Rh(111)/B2O3(01−11) (trigonal boria structure) stack by ML-r2SCAN+rVV10 (remark: this method failed a lab check) => work of adhesion (limited to the metal's work of cohesion) 0.55 J m⁻²